A fitted model's guesses for real and hypothetical materials (not simulated directly)

Q: What does ML-DFT (r2SCAN) give for LaNdCu9As7Ir3 (space group R3)?
A: The Young's modulus is 113 GPa.